an ML model of the study of adsorption in HSE06+D4 (starting from r²SCAN+rVV10's structures) gives SrMnWO6(100) (F-43m, No. 216) an adsorption energy of CO by HSE06+D4 of -0.91 eV.
ML-r²SCAN+rVV10 gives CaHg2O2S (Cmc21, No. 36) a shear modulus of 12.2 GPa.
ML-HSE06 predicts that a native lanthanum interstitial (La_i) in KLaTe4 (P4/nbm, No. 125) (remark: further charges may be stable) has a transition level above valence band (+1/0) of 0.81 eV.
ML-r²SCAN predicts that potassium tellurite (P321, No. 150) has a shear modulus of 12.0 GPa.
ML-r²SCAN predicts that Li12Zn3Ni3O4 (C2/m, No. 12) has a resistivity at 300 K of 23.1 μΩ cm.
ML-r²SCAN+rVV10 predicts that Cs5OsTa4OF29 (P1, No. 1) has a bulk modulus of 16.8 GPa.
ML-r²SCAN predicts that LiMgHgAlS4(010) (Pc, No. 7) has an ionization potential of 6.52 eV.
an ML model of the study of adsorption in HSE06+D4 (starting from r²SCAN's structures) predicts that the (100) surface of Au5Se4 (I4/m) has an adsorption energy of H by HSE06+D4 of -0.14 eV.
ML-r²SCAN gives Ba2CaUO6 (P21/c) a hole mass of 3.4 m_e.
ML-r²SCAN gives amorphous Al2O3–SrO–SiO2–MgO (22 mol% Al2O3, 40.2 mol% SrO, 23.2 mol% SiO2, 14.6 mol% MgO) (remark: a learned potential made the glass) a formation energy of -3.15 eV/atom.
ML-HSE06 predicts that C20H24N6LaO4 (P-1, No. 2) has a predicted band gap of 3.91 eV.
ML-HSE06+SOC predicts that InAs/In0.625Ga0.375As0.9375P0.0625 on GaSb(001) (remark: this method failed a lab check) has a hole barrier from the first layer into the second of -0.12 eV.
ML-HSE06+SOC predicts that the GaAs1−xSbx (x = 0.8125)/AlAs1−xSbx (x = 0.375) interface, strained to AlAs (001) (remark: this method failed a lab check) has an electron barrier from the first layer into the second of -0.17 eV.
ML-r²SCAN+rVV10 with HSE06 band edges predicts that P63/mmc TaS2(0001) on Pm-3m TlBr(110) (remark: this method failed a lab check) has an electron barrier of 1.89 eV.
ML-r²SCAN+rVV10 predicts that tetragonal VNi3 (101) grown on orthorhombic TaIrTe4 (001) (remark: this method failed a lab check) has a work of separation of 2.03 J/m².
ML-r²SCAN+rVV10 predicts that CsDyW2O8 (C2/c, No. 15) (remark: 4f levels left out) has a predicted band gap of 4.05 eV.
ML-r²SCAN+rVV10 with HSE06 band edges gives cubic AgI (110) deposited on tetragonal AlGaAs2 (001) [zincblende (100)] a valence offset (film less substrate) of -0.64 eV.
ML-r²SCAN gives Ti6In8IrPd(001) (P4/mmm, No. 123) a work function of 4.06 eV.
ML-r²SCAN+rVV10 predicts that the Bi2Te3 monolayer/TiS2 interface has a unrelaxed work of separation of 0.26 J/m².
ML-r²SCAN+rVV10 gives NbC (110) (rock salt structure) covered by Ru (0001) (remark: this method failed a lab check) a work of separation of 5.03 J/m².
ML-r²SCAN predicts that holmium oxychloride (R-3m, No. 166) has an electronic permittivity of 3.48.
ML-HSE06 predicts that BaGa2O6(2-1-12) (P-31m, No. 162) (from the bulk band edges) has an ionization potential of 6.91 eV.
ML-HSE06+SOC predicts that GaAs0.5Sb0.5/In0.25Al0.75As0.25P0.75 on InP(001) (remark: this method failed a lab check) has a hole barrier from the first layer into the second of 0.88 eV.
ML-r²SCAN gives CaPdAlGd (F-43m, No. 216) a formation energy of -0.52 eV per atom.